crystal & symmetry & case & functional & remark & result \\
\hline
glassy 68.4SiO₂-26.3B₂O₃-5.3Na₂O (mol%) & - & - & ML-r2SCAN+rVV10 & a learned potential made the glass & mass density ρ_m 2.11 g/cm³ \\
Li2MgGa & P4/nmm & (001) surface & ML-DFT-r2SCAN & - & work function Φ 3.03 eV \\
amorphous Ge4S36Te60 & - & - & ML-r2SCAN with HSE06's shift & a learned potential made the glass; this method failed a lab check & estimated optical band gap (Tauc) 0.64 eV \\
InMg₂PN₄ & Pmn2₁ & Mg-site Co & ML-r2SCAN with HSE06 band edges & further charges may be stable & (0/-1) level relative to the valence band maximum 3.39 eV \\
NaCl (110) [Fm3̄m]/Cu₂GeS₃ (010) [Cc] heterointerface & - & - & ML-r2SCAN+rVV10 with HSE06 band edges & - & hole barrier from NaCl into Cu₂GeS₃ -3.49 eV \\
HfCs₂BrCl₅ & I4mm & - & ML-DFT-HSE06 & - & estimated band-gap energy 4.98 eV \\
Sr₂FZn₃ & Fmmm & - & ML-DFT-r2SCAN & - & G 19.0 GPa \\
interface of Al₀.₁₈₇₅Ga₀.₈₁₂₅As₀.₁₈₇₅P₀.₈₁₂₅ with AlP, coherently strained to (001)-oriented In₀.₇₅Ga₀.₂₅As & - & - & ML-HSE06 + SOC & this method failed a lab check & hole barrier from Al₀.₁₈₇₅Ga₀.₈₁₂₅As₀.₁₈₇₅P₀.₈₁₂₅ into AlP 0.50 eV \\
ZnAu₃Ni & Cmcm & - & ML-DFT-r2SCAN & - & G 30.5 GPa \\
Ta₂SiN(010) & Pmm2 & - & ML-DFT-PBEsol & - & work function Φ 4.40 eV \\
Sr2SnAsF3 & Fm-3m & - & ML-DFT-r2SCAN & - & hole effective mass 0.262 m_e \\
glassy Si₀.₈₈Ca₀.₁₂O₁.₁₈₇N₀.₄₆₂ & - & - & ML-r2SCAN+rVV10 & a learned potential made the glass & energy of formation ΔE_f -2.42 eV atom⁻¹ \\
SiS₂ & P2₁/c & Si self-interstitial, growth conditions most conducive to defect formation & ML-r2SCAN+rVV10 with HSE06 band edges & further charges may be stable & formation energy ΔE_f with the Fermi level at the center of the bandgap 2.74 eV \\
interface of GaScO₃ with KNbO₃, coherently strained to (001)-oriented KTa₀.₇₅Nb₀.₂₅O₃ & - & - & an ML model of a dielectric-dependent hybrid + SOC & this method failed a lab check & hole barrier from GaScO₃ into KNbO₃ -0.19 eV \\
RaSr4Cl10 & R-3m & (10-11) surface, from the bulk band edges & ML-r2SCAN+rVV10 & - & valence band maximum below the vacuum level 7.65 eV \\
AlLiCl₄ & Imma & - & ML-r2SCAN+U & without LO-TO splitting & top zone-centre optical mode 496 cm⁻¹ \\